{"formula": "ZrFe2Sb2 (zirconium iron antimonide)", "sg": "I4/mmm, #139", "xc": "ML-DFT (r2SCAN)", "bulk modulus K [GPa]": 89}
{"formula": "K6Sc10Se6S9", "sg": "P-31m", "xc": "ML-r²SCAN+rVV10", "intraband plasma frequency [eV]": 2.57}
{"formula": "intermetallic TaCoNiIr", "sg": "Pmmm, #47", "xc": "ML-DFT (r2SCAN)", "bulk modulus K [GPa]": 268}
{"formula": "CaCuP (calcium copper phosphide)", "sg": "P63/mmc, #194", "case": "S-on-P substitution (SP)", "xc": "ML-r²SCAN with HSE06 band edges", "remark": "further charges may be stable", "(+1/0) CTL above the VBM [eV]": 0.40}
{"formula": "a-Ge–Te–Se (18 at.% Ge, 50 at.% Te and 32 at.% Se)", "xc": "ML-r²SCAN+rVV10", "remark": "a learned potential made the glass", "ρ [g cm⁻³]": 5.01}
{"formula": "Nd2Zn3TeSeO4", "sg": "I4/mmm, #139", "xc": "ML-r²SCAN, with HSE06's ε∞", "static ε_r": 21.6}
{"formula": "amorphous Pr0.9Al0.1O1.5 on GaSb", "xc": "ML-r²SCAN with hybrid band edges", "remark": "a learned potential made the glass; this method failed a lab check; 4f levels left out", "conduction band step from GaSb to Pr0.9Al0.1O1.5 [eV]": 2.20}
{"formula": "2L-Nb3SiTe6", "xc": "ML-r²SCAN+rVV10", "remark": "this method failed a lab check", "work of separation W_sep [J/m2]": 0.360}